Learned estimates of DFT results for known or invented materials.

orthorhombic Rh$_2$P (dirhodium phosphide) [No. 60] by ML-r2SCAN meta-GGA => elastic stiffness C33 327 GPa
monoclinic C$_4$H$_2$CsN$_3$O$_4$ [No. 14] by ML-r2SCAN+rVV10 => valence-band density-of-states effective mass 13.2 m₀
Sc3YCd2ZnGe2 [Amm2] by ML-r2SCAN meta-GGA => average sound velocity 3.27 km s⁻¹
MgZn2Ga2 [I4/mmm] by ML-r2SCAN meta-GGA => electronic density of states N(E$_F$) with SO coupling 0.216 per eV per atom
ZrPt2Sb [Fm-3m] by ML-r2SCAN meta-GGA => transverse wave speed c$_T$ 1.21 km s⁻¹
orthorhombic ScMn$_5$P$_3$ [No. 62] by ML-r2SCAN meta-GGA => E$_{coh}$ 4.14 eV per atom
orthorhombic Mg$_2$TaO$_4$ [No. 44] by ML-r2SCAN meta-GGA => elastic stiffness C11 304 GPa
NaAgMg2Br6 [R3] by ML-r2SCAN+rVV10 => ρ 4.22 g/cm^3
tetragonal MgW$_5$Zn$_6$ [No. 119] by ML-r2SCAN meta-GGA => E$_{coh}$ 4.07 eV per atom
Ga2Ge2O7 [P43212] by ML-r2SCAN meta-GGA => upper limit of the phonon spectrum 948 cm^-1
tetragonal LaYSn$_2$Bi$_4$ [No. 99] by ML-r2SCAN+rVV10 => mean ε2 over 800–2500 nm (interband only, no Drude term) 39.9
monoclinic CeNbBr$_7$F [No. 11] by ML-r2SCAN meta-GGA => r2SCAN band gap before spin-orbit correction 0.80 eV
cubic Zn$_2$PdSb [No. 216] by ML-r2SCAN meta-GGA => ε$_2$^inter(1 eV) 17.2
rhombohedral TaSb$_3$Se$_8$ [No. 166] by ML-r2SCAN+rVV10 => Poisson's ratio 0.263
tetragonal Ca$_2$CrO$_3$Br [No. 129] by ML-r2SCAN meta-GGA => T$_{ord}$ (mean field) 111 K
hexagonal Y$_5$GeS$_4$ [No. 194] by ML-r2SCAN+rVV10 => absorption cross section per particle volume (C$_{abs}$/V) for a small sphere immersed in water, 700 to 1350 nm 9.0 μm²/μm³